Machine-learning estimates, not calculations

Compound & Space group & System & Theory & Result \\
\hline
diamond cubic Si & Fd-3m & Sn on Si's site next to interstitial Fe & estimated HSE06 & neutral binding energy -0.01 eV \\
bixbyite In2O3 & - & 1NN complex of an interstitial Li atom with the N-on-O substitution & estimated HSE06 & binding energy evaluated at the host's own trapped hole's level -1.44 eV \\
3C-SiC & - & nearest-neighbor pair of Ge at a Si site and F on the Si site & estimated HSE06 & binding energy with the Fermi level at the valence band's top 0.04 eV \\
ZB GaAs & - & 1NN complex of B occupying one Ga site with Ba substituting for Ga & estimated HSE06 & binding energy evaluated at mid-gap 0.42 eV \\
rhombohedral LaAlO3 & - & nearest-neighbour pair of substitutional Re on the La site and one B atom in place of a host La atom & ML-HSE06 & reaction energy gain for B_La(0) + Re_La(-1) → B_La–Re_La(-1) 1.01 eV \\
diamond-cubic Ge & Fd-3m & Si substituting for Ge adjacent to the Cl-on-Ge substitution & ML-HSE06 & binding energy for Cl_Ge(0) + Si_Ge(0) → Cl_Ge–Si_Ge(0) 0.27 eV \\
monoclinic HfO2 & - & Ag in place of one Hf atom next to an I_O substitution & estimated HSE06 & pair binding energy at total charge +4 3.1 eV \\
wurtzite ZnO & - & carbon in place of one oxygen atom next to an extra, interstitial manganese atom & ML-estimated HSE06 & binding energy (positive if they attract) (between neutral defects) 1.96 eV \\
α-quartz SiO2 & - & first-neighbour pair formed by the Ca-on-Si substitution and the Ga-on-O substitution & ML-estimated HSE06 & binding energy in the neutral charge state 6.61 eV \\
crystalline InGaZnO4, with Ga and Zn ordered in rows & - & vacancy left by a missing Ga atom as a nearest neighbour of Si occupying one In site & ML-HSE06 & binding energy of the complex formed via Si_In(+1) + v_Ga(0) + h⁺ → Si_In–v_Ga(+2) 0.68 eV \\
β-Ga2O3 & - & As_O-In_Ga complex & estimated HSE06 & charge-conserving binding energy for As_O(0) + In_Ga(0) → As_O–In_Ga(0) -0.05 eV \\
hexagonal GaN & - & N interstitial adjacent to Li at a site normally held by Ga & estimated HSE06 & binding energy of the pair in charge state +1 3.47 eV \\